Estimates for ideal, clean interfaces

film of NbB<sub>2</sub> (0001) on Er (0001)
functional: estimated r2SCAN+rVV10
separation work: 4.67 J m-2